non-crystalline Bi-Ta-Ti-O (cation ratio Bi:Ta:Ti = 68:26:6) by ML-r2SCAN with HSE06's shift (remark: a learned potential made the glass; this method failed a lab check) -> estimated Tauc gap 3.6 eV
non-crystalline Si-Ta-O (cation ratio Si:Ta = 79:21) by ML-r2SCAN with HSE06's shift (remark: a learned potential made the glass; this method failed a lab check) -> estimated Tauc gap 5.5 eV